Rough figures, taken from calculations and perturbed at random

{"formula": "alpha-quartz SiO2", "sg": "P3221", "case": "Hf on Si's site next to Sn on Si's site", "xc": "approximate HSE06", "E_bind (isolated defects minus complex) for (Hf_Si–Sn_Si)× from Hf_Si× + Sn_Si× [eV]": -0.44}
{"formula": "GaN", "case": "defect pair of Mn incorporated on the Ga sublattice and F in an interstitial position (Mn_Ga–F_i)", "xc": "approximate HSE06", "remark": "Mn_Ga–F_i can rearrange into a lower defect; F_i can rearrange into a lower defect", "E_bind (isolated defects minus complex) for (Mn_Ga–F_i)•• from Mn_Ga• + F_i• [eV]": 0.72}
{"formula": "monoclinic ZrO2", "sg": "P21/c", "case": "Cl on O's site next to Sr on Zr's site", "xc": "approximate HSE06", "remark": "the host may rearrange around Cl_O(+3); the host may rearrange around Sr_Zr(0)", "E_bind (isolated defects minus complex) for (Cl_O–Sr_Zr)•••• from Cl_O••• + Sr_Zr× + h⁺ [eV]": 1.62}
{"formula": "HfO2", "sg": "Pca21", "case": "N on O's site next to interstitial H", "xc": "approximate HSE06", "(+4/+2) defect level above the top of the valence band [eV]": 1.26}
{"formula": "theta-Al2O3", "case": "defect pair of Mg incorporated on the Al sublattice and Mg incorporated on the Al sublattice (MgAl–MgAl)", "xc": "approximate HSE06", "(-1/-2) defect level above the top of the valence band [eV]": 1.15}
{"formula": "InP", "case": "defect pair of C incorporated on the P sublattice and a vacancy on the P sublattice (CP–VP)", "xc": "approximate HSE06", "E_bind (isolated defects minus complex) for (C_P–V_P)•• from C_P′ + V_P••• [eV]": 0.62}
{"formula": "tetragonal SrTiO3", "sg": "I4/mcm", "case": "Br interstitial migration, q=-1", "xc": "approximate r2SCAN", "remark": "r2SCAN's barrier changed by +0.34 eV from the smaller supercell to the larger, so it may not be converged in the cell's size", "3D migration barrier [eV]": 1.33}
{"formula": "hexagonal La2O3", "case": "defect pair of Al incorporated on the La sublattice and a vacancy on the O sublattice (AlLa–VO)", "xc": "approximate HSE06", "remark": "a level of v_O(-1) may be missing", "E_bind (isolated defects minus complex) for (Al_La–V_O)′′ from Al_La′ + V_O′ [eV]": 0.15}
{"formula": "SiC", "sg": "P63mc", "case": "In migration by the interstitial mechanism, 4H, charge +1", "xc": "approximate HSE06", "barrier to migration along the (0 0 1) plane [eV]": 3.5}
{"formula": "zinc-blende GaAs", "sg": "F-43m", "case": "C on As's site next to C on As's site", "xc": "approximate HSE06", "E_bind (isolated defects minus complex) for E_F = E_v + E_g/2 [eV]": -0.7}
{"formula": "HfZrO4", "sg": "Pc", "case": "defect pair of Mg incorporated on the Hf sublattice and Sc incorporated on the Hf sublattice (MgHf–ScHf), long-range-ordered alloy", "xc": "approximate HSE06", "remark": "the host may rearrange around Mg_Hf–Sc_Hf(+2); the host may rearrange around Mg_Hf–Sc_Hf(+1)", "(+2/+1) defect level above the top of the valence band [eV]": 0.44}
{"formula": "ZnO", "case": "defect pair of Ga incorporated on the Zn sublattice and S incorporated on the O sublattice (GaZn–SO)", "xc": "approximate HSE06", "E_bind (isolated defects minus complex) for neutral defects [eV]": 0.26}
{"formula": "Ge", "case": "O interstitial migration, q=0", "xc": "approximate HSE06", "remark": "At the highest saddle the closed shell isn't the lowest electronic state", "3D migration barrier [eV]": 2.43}
{"formula": "bixbyite In2O3", "sg": "Ia-3", "case": "Ga on In's site next to N on O's site", "xc": "approximate HSE06", "E_bind (isolated defects minus complex) for (Ga_In–N_O)× from Ga_In× + N_O× [eV]": 0.52}
{"formula": "MgO", "sg": "Fm-3m", "case": "Ti on Mg's site next to a vacancy of Mg", "xc": "approximate HSE06", "(-1/-2) defect level above the top of the valence band [eV]": 5.37}
{"formula": "InGaZnO4", "sg": "P2/m", "case": "O self-interstitial (O_i), long-range-ordered alloy", "xc": "approximate HSE06", "(+1/0) defect level above the top of the valence band [eV]": 1.04}